Rough figures, taken from calculations and perturbed at random

Crystal  Symmetry  System  Theory  Remark  Result
zinc-blende GaAs  F-43m  interstitial copper (Cu_i) diffusion, q=+1  approximate r²SCAN  -  migration barrier (in all three dimensions) 0.22 eV
BAs  F-43m  Si migration by the vacancy mechanism, zinc-blende, on B's site, paired with a vacancy of B, charge -2  approximate HSE  -  migration barrier (in all three dimensions) 3.54 eV
LiTaO3  R3c  W migration by the interstitial mechanism, rhombohedral, charge +6  approximate HSE  In r2SCAN a form with the displaced host atom further from the guest, or the host further rearranged, lies up to 0.2 eV below the lowest compact form; In r2SCAN the search met a form with two or more host atoms on other elements' sites, 3.4 eV under the path's top; The lowest form's or the saddle's largest moves, in the smaller cell and then in HSE06, add up to over 0.8 Å, so HSE06's value is less sure  migration barrier (in all three dimensions) 4.78 eV
corundum Al2O3  R-3c  diffusion of the Ge_Al-V_Al complex, q=-2  approximate HSE  -  migration barrier (within the (0 0 1) plane) 2.21 eV
fluorite-type CaF2  Fm-3m  interstitial zirconium (Zr_i) diffusion, q=+2, unpaired electrons: 2  approximate HSE  r2SCAN's barrier changed by -0.58 eV from the smaller supercell to the larger, so it may not be converged in the cell's size; The lowest form's or the saddle's largest moves, in the smaller cell and then in HSE06, add up to over 0.8 Å, so HSE06's value is less sure  migration barrier (in all three dimensions) 3.23 eV
zinc-blende BN  F-43m  interstitial phosphorus (P_i) diffusion, q=-1  approximate HSE  The r2SCAN search in the smaller supercell gave a path whose top lies 0.3 eV above this path's highest saddle in that same cell  migration barrier (in all three dimensions) 5.92 eV
bixbyite Sc2O3  Ia-3  interstitial lanthanum (La_i) diffusion, q=+3  approximate HSE  -  migration barrier (in all three dimensions) 2.45 eV
orthorhombic YF3  Pnma  interstitial iron (Fe_i) diffusion, q=0, unpaired electrons: 2  approximate r²SCAN  The lowest form's or the saddle's largest moves, in the smaller cell and then in HSE06, add up to over 0.8 Å, so HSE06's value is less sure  migration barrier (along [0 1 0]) 0.13 eV
HfSiO4  I41/amd  Ru migration by the interstitial mechanism, zircon-type, charge +2  approximate r²SCAN  At the highest saddle the closed shell isn't the lowest electronic state; If the spin changes on the way, to 2 unpaired electrons, the barrier in r2SCAN could be as low as 1.84 eV; If the spin changes on the way, to 2 unpaired electrons, the barrier in HSE06 could be as low as 1.96 eV  migration barrier (along [0 0 1]) 2.12 eV
α-quartz SiO2  P3221  interstitial hafnium (Hf_i) diffusion, q=+2  approximate HSE  The lowest form's or the saddle's largest moves, in the smaller cell and then in HSE06, add up to over 0.8 Å, so HSE06's value is less sure; At the highest saddle the closed shell isn't the lowest electronic state  migration barrier (along [0 0 1]) 1.37 eV
tetragonal SnO  P4/nmm  interstitial magnesium (Mg_i) diffusion, q=+2  approximate HSE  r2SCAN's barrier changed by +0.50 eV from the smaller supercell to the larger, so it may not be converged in the cell's size  migration barrier (in all three dimensions) 1.44 eV
hcp Ti  P63/mmc  diffusion of the Ga_Ti-V_Ti complex  approximate r²SCAN  -  migration barrier (within the (0 0 1) plane) 0.95 eV
WS2  P63/mmc  As migration by the interstitial mechanism, bulk 2H, charge +1, unpaired electrons: 2  approximate r²SCAN  r2SCAN's barrier changed by -0.22 eV from the smaller supercell to the larger, so it may not be converged in the cell's size  migration barrier (within the (0 0 1) plane) 0.07 eV
diamond-cubic C  Fd-3m  interstitial hafnium (Hf_i) diffusion, q=0  approximate HSE  -  migration barrier (in all three dimensions) 2.95 eV
Cu  Fm-3m  Zn migration by the vacancy mechanism, fcc, on Cu's site, paired with a vacancy of Cu  approximate r²SCAN  -  migration barrier (in all three dimensions) 1.17 eV
rock-salt MgO  Fm-3m  interstitial aluminum (Al_i) diffusion, q=+1  approximate r²SCAN  -  migration barrier (in all three dimensions) 1.19 eV
Si  Fd-3m  Fe migration by the interstitial mechanism, diamond-cubic, charge +1, unpaired electrons: 3  approximate HSE  The lowest form's or the saddle's largest moves, in the smaller cell and then in HSE06, add up to over 0.8 Å, so HSE06's value is less sure  migration barrier (in all three dimensions) 1.15 eV
monoclinic HfO2  P21/c  diffusion of the Sn_Hf-V_Hf complex, q=-4  approximate HSE  -  migration barrier (along [0 0 1]) 2.73 eV
zinc-blende ZnTe  F-43m  diffusion of the Cl_Te-V_Te complex, q=+3  approximate r²SCAN  The guest and the vacancy have formal charges of one sign, so they may repel, and be kept together only by the definition; The lowest form's or the saddle's largest moves, in the smaller cell and then in HSE06, add up to over 0.8 Å, so HSE06's value is less sure  migration barrier (in all three dimensions) 1.51 eV
BeO  P63mc  In migration by the interstitial mechanism, wurtzite, charge +3  approximate r²SCAN  In r2SCAN a form with the displaced host atom further from the guest, or the host further rearranged, lies up to 0.2 eV below the lowest compact form  migration barrier (within the (0 0 1) plane) 2.39 eV
bixbyite Y2O3  Ia-3  interstitial tantalum (Ta_i) diffusion, q=+5  approximate HSE  r2SCAN's barrier changed by -0.42 eV from the smaller supercell to the larger, so it may not be converged in the cell's size; In r2SCAN a form with the displaced host atom further from the guest, or the host further rearranged, lies up to 0.8 eV below the lowest compact form  migration barrier (in all three dimensions) 1.26 eV
monoclinic ZrO2  P21/c  interstitial chromium (Cr_i) diffusion, q=+3, unpaired electrons: 3  approximate r²SCAN  -  migration barrier (along [1 0 1]) 1.78 eV
SiC  P63mc  Sn migration by the vacancy mechanism, 4H, on Si's site, paired with a vacancy of Si, charge -2, unpaired electrons: 2  approximate HSE  -  migration barrier (within the (0 0 1) plane) 3.01 eV
bcc Ta  Im-3m  diffusion of the Zn_Ta-V_Ta complex  approximate r²SCAN  -  migration barrier (in all three dimensions) 0.99 eV
β-Si3N4  P63/m  interstitial boron (B_i) diffusion, q=-1  approximate r²SCAN  -  migration barrier (along [0 0 1]) 1.44 eV
zinc-blende GaSb  F-43m  interstitial copper (Cu_i) diffusion, q=+1  approximate r²SCAN  -  migration barrier (in all three dimensions) 0.79 eV
rutile TiO2  P42/mnm  interstitial arsenic (As_i) diffusion, q=+5  approximate HSE  The test that the top is a first-order saddle didn't settle  migration barrier (along [0 0 1]) 0.55 eV
C54 TiSi2  Fddd  diffusion of the Ni_Ti-V_Ti complex  approximate r²SCAN  -  migration barrier (along [1 1 0]) 3.77 eV
rutile SnO2  P42/mnm  diffusion of the Nb_Sn-V_Sn complex, q=-3  approximate HSE  -  migration barrier (along [0 0 1]) 3.92 eV
zinc-blende CdTe  F-43m  interstitial argon (Ar_i) diffusion, q=0  approximate r²SCAN  -  migration barrier (in all three dimensions) 0.83 eV
fcc Ni  Fm-3m  diffusion of the In_Ni-V_Ni complex  approximate r²SCAN  -  migration barrier (in all three dimensions) 1.27 eV
bulk 2H-WSe2  P63/mmc  interstitial silicon (Si_i) diffusion, q=0  approximate r²SCAN  -  migration barrier (within the (0 0 1) plane) 1.04 eV